Surrogate-model predictions

According to surrogate r2SCAN+rVV10, Fm-3m LaBi(100) on P4/mmm TaRu(111) has a W_sep of 2.33 J/m².
According to surrogate r2SCAN+rVV10, Fm-3m LaH2(111) on I-42d CuInSe2(101) (remark: this method failed a lab check: work of separation) has a W_sep of 1.75 J/m².